Rough figures, taken from calculations and perturbed at random

According to approximate HSE06, the Ca_Hf–S_O complex in m-HfO₂ has a (2+/0) CTL below the CBM of 3.24 eV.

At the approximate HSE06 level, the Cl_S–V_S complex in zincblende ZnS (space group F4̄3m) (remark: the host may rearrange around Cl_S–v_S(0); the host may rearrange around Cl_S–v_S(-1)) shows a (0/-) CTL below the CBM of 1.18 eV.

According to approximate HSE06, the N_O–Hᵢ complex in sapphire (Al₂O₃) has a (+/0) CTL below the CBM of 7.76 eV.

According to approximate HSE06, Mg on C's site in C (space group Fd-3m) has a (0/-) CTL below the CBM of 3.48 eV.

At the approximate HSE06 level, the Fe_Ti–V_O complex in tetragonal SrTiO₃ (remark: sensitive to the host's soft mode; the perfect host can distort, which the reference lacks) shows a (2+/+) CTL below the CBM of 2.16 eV.

According to approximate HSE06, the B_N–Be_B complex in hexagonal BN has a (0/-) CTL below the CBM of 2.95 eV.